ML estimates for possibly hypothetical materials (not calculations)

| Compound | Space group | System | Method | Remark | Result |
|---|---|---|---|---|---|
| AgCdZnAlTe4 | I-4 | - | ML-DFT-r2SCAN | - | ε∞ 7.76 |
| phosphorene monolayer supported on Cd(101̄0) | - | - | ML-r²SCAN+rVV10 | - | unrelaxed W_sep 0.51 J m⁻² |
| La₄Y₃Hf₂Fe₃ | P4mm | - | ML-DFT-r2SCAN | - | plasma energy ħω_p 2.49 eV |
| MgSiAs₂ (magnesium silicon arsenide) | I4̄2d | (101) facet, from the bulk band edges | ML-DFT-r2SCAN | - | E_vac − E_VBM 4.72 eV |
| K2Si3F9 | C2/m | (001) surface | ML-DFT-r2SCAN | - | E_vac − E_VBM 5.45 eV |
| Y₅Cu₂SnBi₂S₂ | I4/mmm | - | ML-DFT-r2SCAN | - | E_form -1.23 eV atom⁻¹ |
| Bi₆TeO₁₂ | P1̄ | - | ML-DFT-r2SCAN | - | total (electronic + ionic) dielectric constant 31.7 |
| La in Pt at 450 K | - | - | ML-DFT-r2SCAN | - | intergranular segregation free energy -1.42 eV |
| Nb3N2 | R-3m | (01-15) surface | an ML model of the study of adsorption in HSE06 (starting from r²SCAN's structures) | - | hydrogen adsorption energy calculated with the HSE06 hybrid functional -1.27 eV |
| Ta₁₂WO₃₃ | C2 | W–Ta exchange defect, charge: 0 | ML-DFT-r2SCAN | - | formation energy of a close antisite pair 0.82 eV |
| Y₄Ge₃Si | Pmm2 | - | ML-DFT-r2SCAN | - | estimated band gap Eg 0.00 eV |
| interface of Al₀.₃₁₂₅Ga₀.₆₈₇₅As with In₀.₂₅Al₀.₇₅P, pseudomorphic on GaAs(110) | - | - | ML-HSE06 + spin-orbit coupling | this method failed a lab check | VBO (first layer relative to the second layer) 0.68 eV |
| Pm-3m HoTl(110) on F-43m AlP(110) | - | - | ML-r²SCAN+rVV10 with HSE06 band edges | this method failed a lab check; 4f levels left out | electron injection barrier 0.47 eV |
| Mn₃Co₂Si₃ | P6₃/mcm | (213̄0) facet | ML-DFT-r2SCAN | - | work function φ 4.66 eV |
| Ac(CN₂)F | P2₁/m | (012) facet | ML-DFT-r2SCAN | - | γ_surf 0.61 J m⁻² |
| LiWO₃ | R3c | (101̄4) facet | ML-RPBE | - | RPBE adsorption energy of H -0.34 eV |
| K₂SbF₅ (potassium pentafluoroantimonate) | Cmcm | diffusion of interstitial fluorine, ion charge: -1, path: the easiest | ML-HSE06 on a learned potential's paths | - | migration energy 0.20 eV |
| AsSeF | P21/m | interstitial Se, in the growth that favours it most | ML-r²SCAN+rVV10 with HSE06 band edges | further charges may be stable | formation energy ΔEf with the Fermi level at the center of the bandgap 0.97 eV |
| ZnMnO(PO₄) | C2/c | - | ML-r²SCAN+U | - | modulus of rigidity (G) 48.2 GPa |
| Nd2BeO4 | Pna21 | - | ML-DFT-r2SCAN | - | total (electronic + ionic) dielectric constant 22.3 |
| a-S₀.₅₇As₀.₂₆Si₀.₀₇Se₀.₀₇Te₀.₀₃ | - | - | an ML model of a learned potential | - | volumetric mass density 2.83 g/cm³ |
| Ca₄In₅Cu₅ | P3̄1m | - | ML-DFT-PBEsol | - | E_form -0.28 eV atom⁻¹ |
| Sc₂InSe | P6/mmm | - | ML-DFT-PBEsol | - | room-temperature resistivity 33.3 μΩ·cm |
| a-La₀.₄₆Ti₀.₄₁W₀.₁₃O₁.₉ | - | - | ML-r²SCAN+rVV10 | a learned potential made the glass | per-atom formation energy -3.43 eV atom⁻¹ |